Estimated by a model fitted to DFT

With surrogate HSE06, we obtain for the Se_N–V_N complex with charge +2 in BN (space group F-43m) (zinc-blende) a migration enthalpy of 7.6 eV.

Calculations on Hf on interstitial sites in the +1 charge state in Ge (diamond-cubic) with ML-r2SCAN yield a hopping barrier for long-range diffusion of 1.77 eV.

With ML-HSE06, we obtain for the +2 state of Ti in interstitial configuration in zinc-blende BAs a diffusion barrier of 2.58 eV.

With estimated r2SCAN, we obtain for diffusing Sb interstitials, q = -1 in rutile SnO2 a hopping barrier for long-range diffusion of 0.75 eV.

Calculations on interstitial Mo atoms carrying total charge +3 in Ga2O3 (space group C2/m) (β-phase) with ML-HSE06 yield a migration barrier of 1.47 eV.

Calculations on Si-site Ni with an adjacent Si vacancy in the -2 charge state in 4H-SiC with surrogate r2SCAN yield a long-range migration barrier of 3.41 eV.

Calculations on O interstitial carrying total charge -2 in GaP (space group F-43m) (zinc-blende) with estimated r2SCAN yield an activation energy for migration of 1.77 eV.

With surrogate r2SCAN, we obtain for Re_Si–V_Si pair in charge state +2 in Si (space group Fd-3m) (diamond-cubic) an activation energy for migration of 1.87 eV.

Calculations on the interstitial Fe atom in charge state +1 in monoclinic HfO2 with estimated r2SCAN yield a migration energy of 2.89 eV.

Calculations on Mo(Ga) diffusing via V(Ga) in the -3 charge state in wurtzite GaN with estimated r2SCAN yield a migration barrier of 2.53 eV.

With ML-r2SCAN, we obtain for Cd_i, q = +2 in WS2 (space group P63/mmc) (bulk 2H) an activation energy for migration of 0.84 eV.

Calculations on the interstitial Mo atom, q = +2 in Sc2O3 (bixbyite) with surrogate r2SCAN yield a rate-limiting migration barrier of 2.14 eV.